Machine-learning estimates, not calculations

estimated r²SCAN+rVV10 gives WS2(0001) covered by NbSi2(10-10) (remark: this method failed a lab check: work of separation) an ideal work of separation (W_sep) of 0.9 J/m2.
estimated r²SCAN+rVV10 predicts that NbSe2(0001) covered by Pt2Si3(0001) has an ideal work of separation (W_sep) of 1.1 J/m2.